Formula	Space group	Case	Functional	Result
trigonal SrBiNbO$_6$	P$\bar{3}$1c	neutral V$_{O}$ center, O-rich	ML-r²SCAN	formation enthalpy 1.47 eV
CaZr20Nb6N27	Fm-3m	-	ML-r²SCAN	ω$_p$ 5.60 eV